Approximate values from a learned model for materials that may not exist (not calculations):

| compound | space group | method | electronic polarizability [Å³ per formula unit] |
|---|---|---|---|
| monoclinic RbLi(NO3)2 | P2_1 | ML-DFT-HSE06 | 8.9 |
| trigonal thallium aluminum molybdate | P-3m1 | ML-DFT-HSE06 | 19.6 |
| orthorhombic CuSnO2 | Pmna | ML-r²SCAN and HSE06 | 7.8 |
| cubic Mg3CdTe4 | P-43m | ML-DFT-HSE06 | 39.1 |
| langasite-type SNGS | - | ML-DFT-r2SCAN | 31.2 |
| Sr2Nb2O7 | Cmc21 | ML-DFT-HSE06 | 18.7 |
| Y6SeO12 | R-3 | ML-DFT-HSE06 | 29.0 |
| triclinic C6Br12MnO14Cr2 | P-1 | ML-r²SCAN+U+rVV10 and HSE06 | 52.1 |
| orthorhombic MgZnS2 | Pna2_1 | ML-DFT-r2SCAN | 10.9 |
| monoclinic SrLuGaSiO6 | P2_1/c | ML-DFT-r2SCAN | 13.0 |
| orthorhombic GaPSe2S2 | P222 | ML-DFT-HSE06 | 21.4 |
| hexagonal TlSbO3 | P6_3/mmc | ML-DFT-HSE06 | 9.7 |
| Ca3Ho2Cu2PtO10 | C2/m | ML-DFT-HSE06 | 27.3 |
| trigonal Mg2In2O5 | P-3m1 | ML-DFT-HSE06 | 12.3 |
| tetragonal Ga5NiAg3SnSe12 | I-4 | ML-DFT-HSE06 | 85 |
| SrHf2O5 | P-1 | ML-DFT-r2SCAN | 13.0 |
| PuBiS6 | Pm | ML-DFT-HSE06 | 32.1 |
| monoclinic Sb3O4F | Cc | ML-DFT-HSE06 | 17.1 |
| triclinic Cs5Ca2BF12 | P-1 | ML-DFT-HSE06 | 25.9 |
| monoclinic strontium metavanadate | C2/m | ML-DFT-r2SCAN | 14.9 |
| triclinic SrLa2Zn4Cr8S20 | P-1 | ML-r²SCAN and HSE06 | 83 |
| cubic Na10B14O25Cl2 | F23 | ML-DFT-r2SCAN | 39.1 |
| orthorhombic BaCs2SnS4 | I222 | ML-DFT-r2SCAN | 31.6 |
| MgInAlSe4 | Cmcm | ML-DFT-r2SCAN | 27.1 |